Learned estimates of DFT results for real and hypothetical materials (not simulated directly):

- Cr3Sc2SeTe6Tl2 in Cm: ML-DFT (r2SCAN) phonon-limited resistivity at 300 K 132 μΩ cm
- La2S2Se in Immm: ML-DD-RSH-CAM with spin-orbit coupling predicted band gap 3.5 eV
- amorphous Sn0.8Si0.2O1.22N0.52 on monolayer MoS2: ML-r2SCAN with hybrid band edges (remark: a learned potential made the glass; this method failed a lab check) electron barrier 0.0 eV
- BeTe (110) (F-43m) with a Ca3V2O8 (100) (C2/m) overlayer: ML-r2SCAN+rVV10 with HSE06 band edges valence offset (film less substrate) -3.9 eV
- YCoNiGe2 in I-4m2, (001) surface: ML-DFT (r2SCAN) surface energy 1.5 J/m2
- amorphous tantalum tin zirconium oxide (Ta0.52Sn0.4Zr0.08O2.26): ML-r2SCAN+rVV10 (remark: a learned potential made the glass) formation energy -2.6 eV/atom
- amorphous SiO2/HfO2 stack with an oxide layer whose cations are 75% gallium and 25% lithium: ML-DFT (r2SCAN) (remark: a learned potential made the glass; this method failed a lab check; the HfO2 is largely crystalline) threshold shift -0.30 V
- Al4In2Pd8RhV in C2/m: ML-r2SCAN+rVV10 shear modulus 52 GPa
- B7IrY3 in Cmcm, (100) surface: ML-DFT (r2SCAN) surface energy 2.3 J/m2
- InO6Sb3 in R3m: ML-r2SCAN+rVV10 bulk modulus 42 GPa
- Si1−xGex (x = 0.21875)/Si1−xGex (x = 0.0625) heterostructure on Ge(001): ML-HSE06 with spin–orbit coupling (remark: this method failed a lab check) hole barrier from the first layer into the second 0.1 eV
- Mg2S3Zn in P61: ML-DFT (r2SCAN) predicted band gap 3.6 eV
- Al0.0625Ga0.9375As0.25P0.75/Al0.875Ga0.125P on GaP(001): ML-HSE06 with spin–orbit coupling (remark: this method failed a lab check) hole barrier from the first layer into the second 0.7 eV
- 1L PdS2 supported on Sb (0001): ML-r2SCAN+rVV10 unrelaxed work of separation 0.3 J/m²
- BiScTe3 in R3m, substitutional zirconium on the scandium site: ML-hybrid DFT (HSE06) (remark: further charges may be stable) transition level above valence band (+1/0) 0.9 eV
- Gd4Lu2O9 in Cmc21, temperature: 300: ML-DFT (r2SCAN) mean lattice thermal conductivity with one isotope of each element at 300 K by the Boltzmann equation in r2SCAN 4 W/(m K)
- amorphous La22.8Ge15.3Ta1.2O46.8N14: ML-DFT (r2SCAN) (remark: a learned potential made the glass) formation energy -2.6 eV/atom
- RbV2Bi3O10 in Pnma, (100) surface: ML-r2SCAN+rVV10 ionization energy 6.3 eV
- AlGa2Mn in Cmcm, (111) surface: ML-DFT (r2SCAN) surface energy 1.0 J/m2
- monolayer BiOI on Sb(0001): ML-r2SCAN+rVV10 with HSE06 band edges (remark: this method failed a lab check) electron barrier -0.3 eV
- amorphous P-N (38 at.% N, balance P): ML-r2SCAN with HSE06's shift (remark: a learned potential made the glass; this method failed a lab check) predicted Tauc gap 2.6 eV
- ZnS1−xTex (x = 0.6875)/CdS1−xTex (x = 0.375) heterostructure on InAs(110): ML-HSE06 with spin–orbit coupling (remark: this method failed a lab check) hole barrier from the first layer into the second 0.4 eV
- bcc elemental tantalum, dilute Ir solute: ML-DFT (r2SCAN) heat of solution from its element -1.9 eV
- potassium trivanadate (KV3O8) in P21/m, (001) surface: ML-r2SCAN+rVV10 ionization energy 6.4 eV